Estimates, from a fitted model

For each compound: ML-estimated volume per atom [Å³]; ML-estimated melting temperature [kelvins]; ML-estimated characteristic Debye temperature [kelvin]; ML-estimated thermal conductivity [W/(m K)]; ML-estimated shear modulus [GPa]
K2CaCr2O8: 15.42 1200 335 2.07 19.0
Ca5Gd8Co4O21: 13.02 2100 398 1.92 66
HfHg3Te2H6: 17.96 620 145 1.03 12.5
Sb0.04Kr0.96: 44.4 150 79.7 2.05 2.03
K2Hg3Ge8N8Te8: 24.1 870 172 1.50 16.7
LaGa4Cu3O12: 10.03 1600 548 4.32 93
Cs2Zn2As3H3O12: 14.89 930 263 1.37 18.0
YHf6H3CN11: 11.41 1800 372 2.82 59
Na4.8Ag0.2GaO4: 14.21 1200 398 2.53 24.0
Pr3Co5O12: 11.53 1900 462 4.87 71
LiMn3ZnH24S4O24: 9.34 630 390 1.22 15.8
ZnCuC4Se4N4: 20.8 580 183 2.09 7.9
LiYbAs2O7: 12.70 1500 403 3.52 41.6
ZnCu3BiO6F: 11.96 1200 333 2.54 39.4
Rb3Ge(OH)S3·H2O: 21.1 680 200 0.75 9.1
K2NiPO4F: 13.96 1400 403 2.43 28.6
Tl2Ca(SeO4)2: 16.12 1000 234 1.04 18.2
RbGa9Ir4O24: 11.39 1500 434 4.79 66
Ta3Ge2: 16.50 2400 347 9.4 102
KC3O3N9Ag4: 14.46 580 199 1.05 9.0
CaCuPO4Cl: 13.54 1400 417 3.05 34.4
Nd3Cl2Se2NbO4: 18.79 1700 288 1.48 38.9
Sr2PF: 24.9 1700 305 2.07 28.4
Al2ZnTe2S2: 25.3 1400 270 2.65 25.2